Task: estimate the ML-DFT (r2SCAN) result for Rh₂Ir₁₂As₇ (P6̄, no. 174).
Answer: predicted energy band gap 0.00 eV

Task: estimate the ML-r²SCAN+rVV10 result for Ni₂AsSe₂ (P6₃/mmc, no. 194).
Answer: predicted energy band gap 0.00 eV

Task: estimate the ML-DFT (r2SCAN) result for ZrTi₇ZnGa₇Ru₈ (P3m1, no. 156).
Answer: predicted energy band gap 0.00 eV

Task: estimate the ML-r²SCAN+rVV10 result for C₁₈H₁₆N₂O (P1̄, no. 2).
Answer: predicted energy band gap 2.71 eV